Machine-learning estimates for materials that may not exist (not simulated directly)

As3O22Sr3Ta3Tm2 (space group #163) by ML-DFT (r2SCAN) → electron effective mass 1.62 m0
BRbSe3 (space group #14), point defect H_i by ML-hybrid DFT (HSE06) (remark: further charges may be stable) → charge-state transition level (−/0) referenced to the VBM 0.87 eV
As2Cs4GaNa3 (space group #12) by ML-DFT (r2SCAN) → K0 8.9 GPa
GaO3Tb (space group #45) by ML-DFT (r2SCAN) (remark: 4f levels left out) → predicted electronic band gap 3.76 eV
As3Mn2O8 (space group #12), neutral point defect V_O, under oxygen-rich conditions by ML-r2SCAN+U → defect formation enthalpy ΔHf 2.92 eV
rhombohedral trifluoride-type AlF3(11−20) covered by Ni(001) by ML-r2SCAN+rVV10 with HSE06 band edges → n-type Schottky barrier 2.18 eV
Mg2AlB6 (space group Pbam) by ML-hybrid DFT (HSE06) → predicted electronic band gap 0.00 eV
GeNbRuSc (space group #42) by ML-DFT (r2SCAN) → K0 167 GPa
amorphous Al0.07Sb0.49Se0.37S0.07 by ML-hybrid DFT (HSE06) (remark: a learned potential made the glass) → predicted gap without tail states 1.60 eV
Hf7GaCu12Ni16 (space group Amm2) by ML-DFT (r2SCAN) → bulk resistivity at room temperature 30.6 μΩ cm
R-3m RbTbSe2(0001) on P4mm BaTiO3(100) by ML-r2SCAN+rVV10 (remark: this method failed a lab check) → W_sep 0.40 J/m2
BrIn3Te4(110) slab (space group #33), from the bulk band edges by ML-hybrid DFT (HSE06) → E_vac − E_VBM 6.08 eV
Ac3InLu3NaS11 (space group #144) by ML-r2SCAN+rVV10 → εs 16.8
amorphous Al0.38Mg0.31Ge0.22B0.09O1.46 by ML-r2SCAN+rVV10 (remark: a learned potential made the glass) → modulus of elasticity in tension 111 GPa
amorphous As0.12Te0.05S0.83 by ML-r2SCAN+rVV10 (remark: a learned potential made the glass) → modulus of elasticity in tension 11.2 GPa
InGaO3 (space group R-3), Cl on O's site by ML-r2SCAN with HSE06 band edges (remark: further charges may be stable) → charge-state transition level (0/+) referenced to the VBM 3.42 eV
Bi2OSr4 (space group #107), Bi vacancy migration, ion charge: 1, path: the easiest by ML-r2SCAN on a learned potential's paths → migration barrier 1.65 eV
N9Pr5Si3 (space group #64) by ML-DD-r2SCANH with spin-orbit coupling (remark: 4f levels left out) → predicted electronic band gap 3.03 eV
F6FrRbTe (space group #8) by ML-DFT (r2SCAN) → εs 7.0
C14H15N5S (space group P-1), N vacancy by ML-hybrid DFT (HSE06) (remark: further charges may be stable) → charge-state transition level (−/0) referenced to the VBM 2.69 eV
Au2BaY (space group #123) by ML-DFT (r2SCAN) → heat of formation -0.80 eV per atom
AsNbO4 (space group #14) by ML-DFT (r2SCAN) → electron effective mass 1.60 m0
Al2C3Nb (space group #164), interstitial C diffusion, path: the easiest by ML-r2SCAN on a learned potential's paths → migration barrier 1.02 eV
Ca3Pt2Ga (space group Fd-3m) by ML-DFT (r2SCAN) → predicted electronic band gap 0.00 eV